Output of a DFT surrogate (not simulated directly):

Al$_2$Ca$_3$ (Immm) by ML-DFT-r2SCAN => density of states at the Fermi level 0.524 per eV per atom
In$_2$S$_4$Sc (Cmcm) by ML-DFT-r2SCAN => density of states at the Fermi level 0.251 per eV per atom
Bi$_2$Cr$_2$IrTe$_2$ (Cmmm) by ML-DFT-r2SCAN => density of states at the Fermi level 0.349 per eV per atom
BaCo (R$\bar{3}$m) by ML-r2SCAN+rVV10 => density of states at the Fermi level 0.576 per eV per atom
Al$_3$Cu$_4$Fe$_3$Ni$_2$ (Cmmm) by ML-DFT-r2SCAN => density of states at the Fermi level 0.440 per eV per atom
Ba2Pt6BSb (R-3m) by ML-DFT-r2SCAN => density of states at the Fermi level 0.306 per eV per atom
CaMoNiP2 (I-4m2) by ML-DFT-r2SCAN => density of states at the Fermi level 0.404 per eV per atom
MgSiYZn (F$\bar{4}$3m) by ML-DFT-r2SCAN => density of states at the Fermi level 0.346 per eV per atom